compound	theory	remark	formation energy [eV/atom]
amorphous B64Si27Ir9 oxide	ML-r2SCAN+rVV10	a learned potential made the glass	-2.57
melt-quenched amorphous Ti26.3La10.2O54.6N8.9	ML-r2SCAN+rVV10	a learned potential made the glass	-3.24